These calculated values have been blurred a little, so none is exact

With approximate HSE06, we obtain for a Ca–In defect pair (Ca_Hf–In_Hf) in monoclinic HfO2 (P21/c) (remark: the host may rearrange around Ca_Hf–In_Hf(-1)) a (-1/-3) transition level above the valence band of 0.8 eV.